Estimated by a model fitted to DFT

Within ML-HSE06, the nearest-neighbour configuration of substitutional Cu on the Hf site and Sc occupying one Hf site in polar orthorhombic HfO2 (remark: shallow levels aren't counted) is found to have a charge transition level (+2/+1) below the conduction band minimum of 5.61 eV.
Within ML-hybrid DFT (HSE06), a complex of a vanadium interstitial defect and As on the Si site in zinc-blende SiC (remark: shallow levels aren't counted) is found to have a transition level above valence band (+1/0) of 1.98 eV.
Within ML-estimated HSE06, S on O's site next to interstitial K in θ-Al2O3 (remark: shallow levels aren't counted) is found to have a ε(+1/-1) − E_V of 6.2 eV.
The 1NN complex of Na on the Al sublattice with Ge on the Al sublattice in wurtzite AlN [P63mc] was studied in ML-estimated HSE06, where its neutral complex dissociation energy equals 4.83 eV.